Surrogate-model predictions

MnIr(101) on Bi(0001)
functional: ML-estimated r2SCAN+rVV10
work of separation: 1.6 J/m²

RbSmO2(0001) on KAuO2(011)
functional: ML-estimated r2SCAN+rVV10
work of separation: 0.4 J/m²

Fm-3m KBr(100) on Pm-3m BaZrO3(110)
functional: ML-estimated r2SCAN+rVV10
work of separation: 0.4 J/m²

tetragonal YSi2(101) on Ru(0001)
functional: ML-estimated r2SCAN+rVV10
work of separation: 4 J/m²

WSi2(101) on LiCoO2(0001)
functional: ML-estimated r2SCAN+rVV10
remark: this method failed a lab check: work of separation
work of separation: 0.8 J/m²

La(111)/SiO2(110) (rutile type)
functional: ML-estimated r2SCAN+rVV10
remark: this method failed a lab check: a work of adhesion's change between two substrates
work of separation: 1.6 J/m²

Sn(100)/M′-fergusonite-type YTaO4(010)
functional: ML-estimated r2SCAN+rVV10
remark: this method failed a lab check: a work of adhesion's change between two substrates
work of separation: 0.4 J/m²

SnS(100) on CaBr2(010)
functional: ML-estimated r2SCAN+rVV10
work of separation: 0.2 J/m²

Ir(100) on WS2(0001)
functional: ML-estimated r2SCAN+rVV10
remark: this method failed a lab check: work of separation
work of separation: 1.7 J/m²

tetragonal HfO2(101) on Ba4Ta2O9(0001)
functional: ML-estimated r2SCAN+rVV10
work of separation: 0.5 J/m²

TiB(210) on BiOCl(001)
functional: ML-estimated r2SCAN+rVV10
remark: this method failed a lab check: work of separation
work of separation: 0.7 J/m²

SnSe(100) (Pnma) on K2Pt(111)
functional: ML-estimated r2SCAN+rVV10
work of separation: 0.6 J/m²

Ta5B6(010) on hexagonal GaN(10-10)
functional: ML-estimated r2SCAN+rVV10
remark: this method failed a lab check: work of separation
work of separation: 2.5 J/m²

DyH2(111) on CaTe(100)
functional: ML-estimated r2SCAN+rVV10
remark: this method failed a lab check: work of separation
work of separation: 0.7 J/m²

Ta2AlC(0001) on CuAu3(110)
functional: ML-estimated r2SCAN+rVV10
work of separation: 4.1 J/m²

InBO3(10-11) on Ag4SiO4(110)
functional: ML-estimated r2SCAN+rVV10
work of separation: 1.4 J/m²